Estimates, from a fitted model

Columns: ML-estimated direct gap [eV]; ML-estimated formation enthalpy [eV/atom]; ML-estimated volume per atom [Å³ per atom]; ML-estimated bulk modulus B [gigapascals]
Sn0.1O0.9 is 2.9 -0.21 15.20 17.2
Rb₂AgBiBr₃.₃I₂.₇ is 2.3 -1.08 38.1 20.7
Na2 O11 Sb4 is 3.5 -1.72 12.05 126
Hf3GeB4O14 is 6.3 -3.07 10.27 196
MnGaAg2O6 is 1.4 -1.13 12.48 72
CaNi2F6 is 6.4 -2.91 12.33 85
BTe is 2.9 -0.04 21.2 37.9
cerium zirconium sulfide Ce₂ZrS₅ is 1.2 -2.22 21.5 81
niobium molybdenum sulfide Nb₀.₀₀₁MoS₁.₉₉₉ is 1.9 -1.00 17.67 54
B2 Pd1 Rb2 is 1.8 -0.05 25.9 25.9
ScAs3O9 is 5.6 -1.93 13.91 50.1
strontium dysprosium silver selenide SrDyAgSe₃ is 2.4 -1.69 25.4 51
yttrium nickel oxide YNi₂O₄ is 1.5 -2.18 10.87 166
Ba3 P2 S8 is 3.5 -1.53 25.7 37.3
In3Ta2CuSe12 is 1.2 -0.62 25.6 31.7
Ge₀.₂₃Sn₀.₇₇S is 1.4 -0.50 23.8 35.9